These calculated values have been blurred a little, so none is exact

approximate HSE06 run on corundum (Al2O3), C_Al-V_Al pair finished: transition level above valence band (+2/+1) = 0.67 eV
approximate HSE06 run on 4H-SiC, As in place of one Si atom paired with a C atom at an interstitial site finished: transition level above valence band (+2/+1) = 1.12 eV